* Fm-3m SrTe(100) on P-3m1 Pr2O2Se(0001): ML-r2SCAN+rVV10 with HSE06 band edges (remark: 4f levels left out) valence offset (film less substrate) 0.55 eV
* film of cubic aluminum arsenide (110) on monoclinic ditellurium pentoxide (100): ML-r2SCAN+rVV10 with HSE06 band edges valence offset (film less substrate) 1.96 eV
* Fm-3m Ba2MgWO6(100) on Pnma Sb2Se3(100): ML-r2SCAN+rVV10 with HSE06 band edges valence offset (film less substrate) -1.63 eV
* R-3m Ge4As2Te7(0001) on Ia-3 La2O3(110): ML-r2SCAN+rVV10 with HSE06 band edges valence offset (film less substrate) 1.53 eV
* film of rhombohedral CaPdF6(01-12) on orthorhombic tin tungstate (010), lattice match 2: ML-r2SCAN+rVV10 with HSE06 band edges valence offset (film less substrate) -3.24 eV
* film of tetragonal zinc antimonate (100) on tetragonal magnesium fluoride (100): ML-r2SCAN+rVV10 with HSE06 band edges valence offset (film less substrate) 2.42 eV
* Fd-3m MgIn2S4(100) on Fm-3m CaF2(111): ML-r2SCAN+rVV10 with HSE06 band edges valence offset (film less substrate) 3.30 eV
* Pmn21 Cu2MgSiS4(010) on I-4 InPS4(100): ML-r2SCAN+rVV10 with HSE06 band edges valence offset (film less substrate) 1.48 eV
* film of cubic zinc gallate (110) on orthorhombic silicon disulfide (010): ML-r2SCAN+rVV10 with HSE06 band edges valence offset (film less substrate) -1.20 eV
* film of tetragonal CZTSe(100) on tetragonal zirconia(001): ML-r2SCAN+rVV10 with HSE06 band edges valence offset (film less substrate) 3.58 eV
* film of tetragonal silver indium sulfide (110) on trigonal neodymium oxysulfide (0001): ML-r2SCAN+rVV10 with HSE06 band edges (remark: 4f levels left out) valence offset (film less substrate) 0.60 eV
* film of cubic magnesium germanide (111) on tetragonal bismuth oxytelluride (112): ML-r2SCAN+rVV10 with HSE06 band edges valence offset (film less substrate) 0.68 eV
* film of cubic gallium nitride (110) on cubic barium stannate (110), lattice match 2: ML-r2SCAN+rVV10 with HSE06 band edges valence offset (film less substrate) 1.65 eV
* film of tetragonal lanthanum copper oxysulfide (101) on cubic boron nitride (110): ML-r2SCAN+rVV10 with HSE06 band edges valence offset (film less substrate) 1.96 eV
* film of cubic rubidium bromide (100) on hexagonal beryllium oxide (11-20): ML-r2SCAN+rVV10 with HSE06 band edges valence offset (film less substrate) 1.45 eV
* P4/nmm LaCuOSe(100) on Pbcm TlF(100): ML-r2SCAN+rVV10 with HSE06 band edges valence offset (film less substrate) 2.24 eV
* Fm-3m Li2S(111) on P-3m1 CaMg2As2(0001): ML-r2SCAN+rVV10 with HSE06 band edges valence offset (film less substrate) -2.31 eV
* film of cubic MgRh2O4(110) on orthorhombic iron diarsenide (010): ML-r2SCAN+rVV10 with HSE06 band edges valence offset (film less substrate) -0.50 eV
* film of rhombohedral RbHoSe2(0001) on cubic strontium selenide (100): ML-r2SCAN+rVV10 with HSE06 band edges (remark: 4f levels left out) valence offset (film less substrate) 2.79 eV
* film of cubic lanthanum zirconate (110) on cubic scandium fluoride (110): ML-r2SCAN+rVV10 with HSE06 band edges valence offset (film less substrate) 3.28 eV
* film of orthorhombic strontium hafnate (010) on rhombohedral NaInSe2(10-14): ML-r2SCAN+rVV10 with HSE06 band edges valence offset (film less substrate) -1.87 eV
* I41/amd HfSiO4(101) on P42/mnm SnO2(110), fit 3: ML-r2SCAN+rVV10 with HSE06 band edges valence offset (film less substrate) 0.53 eV
* Fm-3m SrO(100) on P63mc ZnO(11-20): ML-r2SCAN+rVV10 with HSE06 band edges valence offset (film less substrate) -0.08 eV
* film of trigonal tin disulfide (0001) on cubic lanthanum zirconate (110): ML-r2SCAN+rVV10 with HSE06 band edges valence offset (film less substrate) -0.59 eV
* F-43m ZnSe(110) on F-43m TiNiSn(110): ML-r2SCAN+rVV10 with HSE06 band edges valence offset (film less substrate) -1.36 eV
* film of cubic barium stannate (100) on cubic aluminum antimonide (100), lattice match 2: ML-r2SCAN+rVV10 with HSE06 band edges valence offset (film less substrate) -2.78 eV
* film of hexagonal gallium(II) sulfide (0001) on tetragonal terbium oxytelluride (101): ML-r2SCAN+rVV10 with HSE06 band edges (remark: 4f levels left out) valence offset (film less substrate) -2.17 eV
* Fm-3m ZrO2(111) on Fddd Sc2S3(001): ML-r2SCAN+rVV10 with HSE06 band edges valence offset (film less substrate) -1.93 eV
* film of tetragonal lead tetrafluoride (001) on cubic cadmium telluride (110): ML-r2SCAN+rVV10 with HSE06 band edges valence offset (film less substrate) -3.82 eV
* film of monoclinic alumina(100) on orthorhombic copper zinc silicon sulfide (110): ML-r2SCAN+rVV10 with HSE06 band edges valence offset (film less substrate) -2.55 eV
* film of tetragonal zinc fluoride (101) on trigonal lanthanum oxide (0001): ML-r2SCAN+rVV10 with HSE06 band edges valence offset (film less substrate) -2.12 eV
* film of cubic cuprous oxide (110) on cubic calcium sulfide (100): ML-r2SCAN+rVV10 with HSE06 band edges valence offset (film less substrate) 0.84 eV